A fitted model's guesses for materials that may not exist.

Crystal & Space group & Case & Functional & Energy of adsorption of OH (GGA-RPBE) [eV] \\
\hline
LaSc$_{2}$Co$_{9}$ intermetallic & #166 & (0001) facet & ML-RPBE & -1.1 \\